Approximate values from a learned model for known or invented materials:

When MnCr2S4 (Fd-3m) (at 300 K) is calculated with ML-r²SCAN, the tunnelling percent of conductivity is 1.7. We ran ML-r2SCAN+rVV10 shifted to the HSE06 gap on Pr2Ge2P2S9 (P21/m) and found that its birefringence at long wavelengths is 0.086. When orthorhombic Sr3AsGaGe2 (Imm2) is calculated with ML-r²SCAN, the Young's modulus is 75 GPa. We ran ML-r2SCAN shifted to the HSE06 gap on rhombohedral bismuth zinc iron oxide (Bi2ZnFeO6) (R3) and found that its refractive index at 589 nm is 2.41.